Neural-network predictions for materials that may not exist (not first-principles results):

crystal	space group	theory	electrical resistivity at 300 K [micro-ohm cm]
TiGe	P6/mmm	ML-DFT (PBEsol)	29
YAl2	P63/mmc	ML-PBEsol with spin–orbit coupling	42
Sc2SnBSe	Cmme, No. 67	ML-DFT (PBEsol)	24
Sc3Al2	Pnma	ML-DFT (r2SCAN)	108
FeIr3	Imm2, No. 44	ML-DFT (r2SCAN)	18
CaZrGe	P-3c1	ML-DFT (PBEsol)	74
TaTi2TeS	Pnma	ML-DFT (r2SCAN)	77
Dy3Pt2Ga9	Immm, No. 71	ML-DFT (r2SCAN)	36
Li2Si	R-3m, No. 166	ML-DFT (r2SCAN)	23
Fe5Au3	Cmmm, No. 65	ML-DFT (PBEsol)	7
La5SbS4	Immm, No. 71	ML-DFT (r2SCAN)	31
Na2Sc9B16	P-3m1	ML-DFT (r2SCAN)	21